Estimates from a network trained on simulations for possibly hypothetical materials (not calculations)

Q: What does ML-r2SCAN+rVV10 give for tetragonal Ta4GeB (space group P4/mcc)?
A: The formation energy is -0.5 eV/atom.

Task: estimate the ML-r2SCAN result for Ba7Sc10Fe4Ge (space group C2/m).
Answer: phonon-limited resistivity at 300 K 176 μΩ cm

Q: What does ML-r2SCAN with HSE06 band edges give for C on N's site in SrWON2 (space group P1) (remark: further charges may be stable)?
A: The transition level above valence band (0/-1) is 0.6 eV.

Q: What does an ML model of a learned potential give for amorphous aluminum magnesium yttrium oxynitride (Al0.83Mg0.1Y0.07O0.74N0.473)?
A: The density is 3.2 g/cm³.

Task: estimate the ML-r2SCAN+rVV10 with HSE06 band edges result for a cubic Nb(110)/cubic Li2Te(110) stack (remark: this method failed a lab check).
Answer: electron barrier 0.6 eV

Task: estimate the ML-r2SCAN+rVV10 result for the hexagonal Ti2AlN(10-10)/monoclinic Ni3Sn4(100) interface (remark: this method failed a lab check).
Answer: work of separation 2.4 J/m²

Task: estimate the ML-r2SCAN with HSE06's shift result for amorphous Ta68Te24Si8 oxide (remark: a learned potential made the glass; this method failed a lab check).
Answer: predicted Tauc gap 4.3 eV

Q: What does ML-r2SCAN+rVV10 give for orthorhombic CsBaI3 (space group Cmcm)?
A: The shear modulus is 6 GPa.

Task: estimate the ML-HSE06 result for cubic Ba3HgTi4O12 (space group Im-3m).
Answer: electronic permittivity 5.8

Q: What does ML-r2SCAN give for a crystalline Al3Ti gate on amorphous HfO2 (remark: a learned potential made the glass; this method failed a lab check)?
A: The effective work function is 3.6 eV.

Q: What does an ML model of a dielectric-dependent hybrid with spin–orbit coupling give for NaNbO3/KTaO3 grown on NaTa0.5Sb0.5O3(001) (remark: this method failed a lab check)?
A: The hole barrier from the first layer into the second is 0.1 eV.

Q: What does ML-r2SCAN give for Nb2SO3F4 (space group P63)?
A: The electronic permittivity is 3.8.